Approximate values: calculated results with some random noise added.

The approximate r²SCAN result for the dopant energy on the P lattice site in the second InP atomic layer from the interface, relative to the primary interface site of As- or P-site Sb at the In0.5Ga0.5As-on-InP(001) interface (2D concentration of 1.43×10¹⁴ atoms per cm²) is about 0.04 eV.
Approximate r²SCAN energy of segregation to the interface from within In0.5Al0.5As for Se substituting for As at the In0.5Al0.5As/In0.5Ga0.5As(001) heterointerface (2D concentration of 0.72×10¹⁴ atoms per cm²): about -0.10 eV.
For interstitial fluorine paired with an oxygen-on-fluorine substitution in fluorite calcium fluoride (remark: O_F–F_i(+1) has rearranged away from the named sites), the approximate HSE06 E(+/0) - E_VBM is about 1.94 eV.
The short answer is that the approximate HSE06 E(3+/+) - E_VBM for a tin-on-gallium substitution paired with a sulfur-on-oxygen substitution in beta-gallium oxide (No. 12) is about 1.19 eV.
This section concerns oxygen on the nitrogen site paired with oxygen on the nitrogen site in sinoite (disilicon dinitride oxide) (remark: the host may rearrange around O_N–O_N(0)), whose complex binding energy (neutral pair from neutral constituents, positive = bound) in approximate HSE06 is about 2.24 eV.
Based on approximate HSE06, the complex binding energy (EF at the CBM, positive = bound) for a hafnium-on-germanium substitution paired with a fluorine-on-oxygen substitution in alpha-quartz germanium dioxide (No. 152) (remark: F_O–Hf_Ge(-1) has rearranged away from the named sites) is estimated at 0.65 eV.
Result for a tantalum-on-hafnium substitution paired with a nitrogen-on-oxygen substitution in polar orthorhombic hafnium oxide (No. 29), approximate r²SCAN level, lowest energy found at a separation of 4.0 Å relative to the nearest-neighbor pair (charge state 0): about 0.7 eV.
According to approximate r²SCAN, the E(4+/2+) - E_VBM for an oxygen divacancy in α-alumina (No. 167) equals 1.9 eV.
